These calculated values have been blurred a little, so none is exact

Task: estimate the approximate HSE06 result for a Cd dopant on a Ga site next to a Cd dopant on a Ga site in hexagonal GaN.
Answer: complex binding energy (isolated defects minus complex) for neutral defects 0.16 eV